Estimated by a model fitted to DFT

ML-HSE06 run on hafnon (HfSiO4), Fe at a site normally held by Si in the first coordination shell of C substituting for Si finished: complex binding energy, C_Si(0) + Fe_Si(+1) → C_Si–Fe_Si(+1) = 0.48 eV
surrogate HSE06 run on bulk 2H-WSe2, nearest-neighbor pair of Ti substituting for W and a Hf atom occupying a W site finished: binding energy, neutral complex from neutral partners = 0.2 eV
estimated HSE06 run on α-quartz SiO2 in P3221, nearest-neighbour pair of the Zn_Si substitutional defect and the Li interstitial finished: binding energy, neutral complex from neutral partners = 7.41 eV
surrogate HSE06 run on germanium, Al on the Ge site next to O at a Ge site finished: complex binding energy with E_F at the valence band's top = 1.57 eV
surrogate HSE06 run on zinc-blende SiGe in F-43m, boron on the silicon site next to platinum at a germanium site, an ordered alloy finished: binding energy (positive if they attract) (between neutral defects) = 0.6 eV
ML-predicted HSE06 run on wurtzite AlN, substitutional Lu on the Al sublattice paired with an Y atom occupying an Al site finished: complex binding energy for total charge 0 = -0.11 eV
ML-predicted HSE06 run on α-Al2O3 in R-3c, Li at an interstitial site immediately neighbouring B at a site normally held by Al finished: complex binding energy with E_F at mid-gap = 0.58 eV
ML-estimated HSE06 run on polar orthorhombic HfO2, one Al atom in place of a host Hf atom paired with a vacancy left by a missing Hf atom at nearest-neighbour distance finished: fixed-charge binding energy (q = 0) = 1.16 eV
ML-estimated HSE06 run on 2H-MoS2 in P63/mmc, Li replacing a Mo atom next to substitutional Mg on the Mo sublattice finished: binding energy (positive if they attract) (Li_Mo(-1) + Mg_Mo(-1) → Li_Mo–Mg_Mo(-2)) = 1.13 eV
estimated HSE06 run on orthorhombic Si2N2O, 1NN complex of a single Ti atom replacing Si with substitutional Li on the Si site finished: complex binding energy for total charge -3 = 0.53 eV
ML-predicted DFT-HSE06 run on diamond cubic Si in Fd-3m, interstitial Na next to interstitial vanadium (V, which isn't a vacancy) finished: pair binding energy (n-type limit, E_F = E_c, positive means attraction) = 0.57 eV
ML-HSE06 run on β-Si3N4 in P63/m, nearest-neighbor pair of Ga on the N site and substitutional Al on the Si sublattice finished: fixed-charge binding energy for Al_Si(0) + Ga_N(+3) → Al_Si–Ga_N(+3) = 2.9 eV
surrogate HSE06 run on Hf0.5Zr0.5O2 in hafnia's polar orthorhombic form, with Hf and Zr in alternate (001) planes, complex of an In_Hf substitution and a P atom occupying a Hf site finished: binding energy for In_Hf(0) + P_Hf(+1) → In_Hf–P_Hf(+1) = 0.44 eV
estimated HSE06 run on 4H-SiC, C-on-Si substitution adjacent to one K atom in place of a host Si atom finished: binding energy (attraction positive) for C_Si(0) + K_Si(-1) → C_Si–K_Si(-1) = 1.3 eV
ML-estimated HSE06 run on C in Fd-3m, Cr_C substitution paired with Ge replacing a C atom finished: reaction energy gain for Cr_C(0) + Ge_C(0) → Cr_C–Ge_C(0) = -1.12 eV
surrogate HSE06 run on bulk 2H-WS2, interstitial O as a nearest neighbour of one Se atom in place of a host S atom finished: binding energy (positive if they attract) (Fermi level at mid-gap) = 0 eV
ML-estimated HSE06 run on monoclinic ZrO2, one S atom in place of a host O atom directly beside F occupying one O site finished: association energy for F_O(+1) + S_O(0) → F_O–S_O(+1) = 0.23 eV
ML-HSE06 run on wurtzite ZnO, single In atom replacing Zn with substitutional As on the Zn site as its nearest neighbour finished: charge-conserving binding energy for As_Zn(+2) + In_Zn(+1) → As_Zn–In_Zn(+3) = -0.88 eV
ML-HSE06 run on zinc-blende GaAs in F-43m, Ge_Ga-Ti_Ga complex finished: binding energy (positive if they attract) (Ge_Ga(+1) + Ti_Ga(0) → Ge_Ga–Ti_Ga(+1)) = -0.01 eV
ML-HSE06 run on wurtzite GaN, In_Ga-Si_N pair finished: binding energy (positive if they attract) (In_Ga(0) + Si_N(0) → In_Ga–Si_N(0)) = 0.07 eV
estimated HSE06 run on zinc-blende ZnSe, nearest-neighbor pair of a Se_i interstitial and iron replacing a zinc atom finished: binding energy (positive if they attract) (Fermi level at the conduction band's bottom) = 0.49 eV
ML-estimated HSE06 run on quartz-type GeO2, Cu on Ge's site next to F on O's site finished: binding energy of the +1 complex = 1.33 eV
estimated HSE06 run on bixbyite Sc2O3, Hf occupying one Sc site and one Se atom in place of a host O atom side by side finished: binding energy (positive if they attract) (Hf_Sc(0) + Se_O(0) → Hf_Sc–Se_O(0)) = 0.38 eV
estimated HSE06 run on cubic Y2O3 in Ia-3, C on Y's site next to Zn on Y's site finished: binding energy (positive if they attract) (C_Y(-3) + Zn_Y(-1) → C_Y–Zn_Y(-4)) = 0.14 eV
ML-predicted HSE06 run on zinc-blende GaSb in F-43m, La on Ga's site next to a vacancy of Sb finished: neutral-state association energy = 0.97 eV
ML-HSE06 run on anatase TiO2, extra Cu atom between lattice sites and one F atom in place of a host O atom on neighbouring sites finished: binding energy with the Fermi level at the host's own trapped hole's level = -0.27 eV
ML-DFT-HSE06 run on beta-Ga2O3 in C2/m, Br on O's site next to interstitial vanadium (V, which isn't a vacancy) finished: binding energy for Br_{O}⁺ + vanadium_{i}³⁺ → (Br_{O}–vanadium_{i})⁴⁺ (> 0 is attractive) = -1.04 eV
estimated HSE06 run on zinc-blende GaP, interstitial H next to interstitial Li finished: pair binding energy at total charge 0 = 0.93 eV
ML-predicted HSE06 run on In0.5Ga0.5As, with In and Ga in alternate (001) planes (the real alloy is mostly random), Na_Ga-H_i pair finished: binding energy with pair and constituents neutral = 1.48 eV
ML-predicted hybrid DFT (HSE06) run on zinc-blende AlAs, cadmium on the aluminum site adjacent to a vanadium interstitial finished: association energy ((Cd_Al–vanadium_i)^+ formed from Cd_Al^- + vanadium_i^2+, isolated defects minus complex) = 0.94 eV
surrogate HSE06 run on MgO in Fm-3m, Lu-on-Mg substitution as a nearest neighbour of Ti occupying one Mg site finished: binding energy associated with Lu_Mg(+1) + Ti_Mg(+2) → Lu_Mg–Ti_Mg(+3) = -0.85 eV
ML-HSE06 run on zinc-blende InP, As on In's site next to P on In's site finished: binding energy (positive if they attract) (As_In(0) + P_In(+2) → As_In–P_In(+2)) = 0.53 eV